Machine-learning estimates, not calculations

Task: estimate the surrogate r2SCAN+rVV10 result for Cmcm LaRh(111) on P3221 SiO2(10-11) (remark: this method failed a lab check: work of separation).
Answer: ideal work of separation 2.84 J m-2

Task: estimate the surrogate r2SCAN+rVV10 result for Pb(111) on PtSi(111) (MnP structure) (remark: this method has passed no lab check, and failed one on pairs that react).
Answer: ideal work of separation 1.46 J m-2

Task: estimate the surrogate r2SCAN+rVV10 result for P2/c YTaO4(001) on a Fm-3m Cs2PbCl6(100) substrate.
Answer: ideal work of separation 0.37 J m-2

Task: estimate the surrogate r2SCAN+rVV10 result for P6/mmm LaCu2(0001) on a Fdd2 Ag2O3(110) substrate (remark: this method failed a lab check: work of separation).
Answer: ideal work of separation 9.56 J m-2

Q: What does surrogate r2SCAN+rVV10 give for P63mc MoN(11-20) on P63/mmc Hf2S(0001)?
A: The ideal work of separation is 4.66 J m-2.

Task: estimate the surrogate r2SCAN+rVV10 result for P6_3/mmc Zr(10-11) on an I4/m Ti4O5(101) substrate.
Answer: ideal work of separation 3.5 J m-2

Task: estimate the surrogate r2SCAN+rVV10 result for R-3c Ga2O3(10-11) on a R-3c Al2O3(01-12) substrate.
Answer: ideal work of separation 1.94 J m-2

Task: estimate the surrogate r2SCAN+rVV10 result for P63/mmc MoSe2(0001) on Cmcm Ca3VN3(010).
Answer: ideal work of separation 0.67 J m-2

Q: What does surrogate r2SCAN+rVV10 give for P-42_1c Pd4S(110) on a Fm-3m VN(100) substrate?
A: The ideal work of separation is 2.31 J m-2.

Q: What does surrogate r2SCAN+rVV10 give for P4/mmm TiAl(001) on I41md NbP(103)?
A: The ideal work of separation is 4.69 J m-2.

Q: What does surrogate r2SCAN+rVV10 give for P6_3/mmc GaSe(0001) on a Pmn2_1 Cu2CdSiS4(010) substrate?
A: The ideal work of separation is 0.28 J m-2.

Q: What does surrogate r2SCAN+rVV10 give for P6_3/mmc La(0001) on a Pm-3n Cr3Si(111) substrate?
A: The ideal work of separation is 3.36 J m-2.

Q: What does surrogate r2SCAN+rVV10 give for Fm-3m Pt(111) on a R-3m Ti5Al2C3(0001) substrate?
A: The ideal work of separation is 6.11 J m-2.

Task: estimate the surrogate r2SCAN+rVV10 result for P6_3/mmc Be(10-11) on a Pnma Pt2Ge3(100) substrate.
Answer: ideal work of separation 2.88 J m-2

Task: estimate the surrogate r2SCAN+rVV10 result for Pm-3m YbHg(100) on Fm-3m Cs2PbCl6(110) (remark: this method failed a lab check: work of separation).
Answer: ideal work of separation 2.94 J m-2

Q: What does surrogate r2SCAN+rVV10 give for Cmcm Nb2B3(010) on I-4 Ni3P(110)?
A: The ideal work of separation is 3.9 J m-2.

Task: estimate the surrogate r2SCAN+rVV10 result for Fm-3m Fe3Al(110) on F-43m BAs(110) (remark: this method failed a lab check: work of separation).
Answer: ideal work of separation 2.46 J m-2

Task: estimate the surrogate r2SCAN+rVV10 result for Cmcm HfGe2(010) on a P-3m1 Ta2C(0001) substrate.
Answer: ideal work of separation 4.45 J m-2

Q: What does surrogate r2SCAN+rVV10 give for Fm-3m VN(100) on a Pbcn AlTaO4(010) substrate (remark: this method failed a lab check: work of separation)?
A: The ideal work of separation is 1.15 J m-2.

Q: What does surrogate r2SCAN+rVV10 give for P4/mmm MnGa(001) on P4/nmm SrHCl(001) (remark: this method failed a lab check: work of separation)?
A: The ideal work of separation is 0.35 J m-2.

Q: What does surrogate r2SCAN+rVV10 give for Fm-3m VH2(110) on Pmmn Cu3Al(001)?
A: The ideal work of separation is 2.77 J m-2.

Task: estimate the surrogate r2SCAN+rVV10 result for Pnma Sb2Se3(101) on an I4/mmm Tb2O2Te(103) substrate.
Answer: ideal work of separation 0.52 J m-2

Q: What does surrogate r2SCAN+rVV10 give for Fd-3m LiGa(110) on a P4/nmm BaZrN2(001) substrate (remark: this method failed a lab check: work of separation)?
A: The ideal work of separation is 0.93 J m-2.

Q: What does surrogate r2SCAN+rVV10 give for Fm-3m HfN(100) on Pbam Ru5Si3(010)?
A: The ideal work of separation is 3.41 J m-2.